Approximate values from a learned model for materials that may not exist

| formula | symmetry | system | theory | remark | result |
|---|---|---|---|---|---|
| KSbO(OH)₄ | P1̄ | - | ML-DFT (r2SCAN) | without LO-TO splitting | top zone-centre optical mode 3775 cm⁻¹ |
| KNbO3/LaAl0.5Y0.5O3 on AgNbO3(001) | - | - | an ML model of a dielectric-dependent hybrid + SOC | this method failed a lab check | Ec(LaAl₀.₅Y₀.₅O₃) - Ec(KNbO₃) 3.79 eV |
| Ba₈Zn₄Se₉S₃ | Cm | - | ML-DFT (r2SCAN) | - | ε∞ (r2SCAN) 5.41 |
| two-layer FeCl₂ slab | - | - | ML-r2SCAN+rVV10 | this method failed a lab check | ideal work of separation 0.207 J m-2 |
| YN(100) [Fm3̄m] grown on SrSe(100) [Fm3̄m] | - | - | ML-r2SCAN+rVV10 | this method failed a lab check | work of separation W_sep 0.56 J m-2 |
| Sc₁₄NiZn | P6̄m2 | - | ML-DFT (r2SCAN) | - | formation enthalpy -0.04 eV per atom |
| FeP₄ | P2₁/c | C atom occupying a P lattice site (C_{P}) | ML-hybrid DFT (HSE06) | further charges may be stable | acceptor ionization energy (0/-1) 0.80 eV |
| La₇Ni₉Pd₅ | Pnma | (001)-oriented surface | ML-DFT (r2SCAN) | - | workfunction 2.77 eV |